Machine-learning estimates, not calculations

Crystal & Symmetry & Case & Theory & Remark & Result \\
\hline
alpha-quartz SiO2 & P3221 & Cd replacing a Si atom next to the Si vacancy & ML-estimated HSE06 & shallow levels aren't counted & position of the 0/-1 level above the VBM 2.32 eV \\
2H-MoS2 & P63/mmc & complex of Na substituting for Mo and one Ta atom in place of a host Mo atom at nearest-neighbour separation & estimated HSE06 & shallow levels aren't counted & -2/-3 ionization level above the VBM 1.13 eV \\
zinc-blende SiGe & F-43m & single H interstitial with Pt at a site normally held by Si as its nearest neighbour, an ordered alloy & ML-HSE06 & shallow levels aren't counted & transition level above valence band (-1/-2) 1.01 eV \\
bixbyite Sc2O3 & - & single Si atom replacing Sc adjacent to Ga occupying one O site & ML-estimated HSE06 & shallow levels aren't counted & +2/+1 charge-state transition energy above the VBM 3 eV \\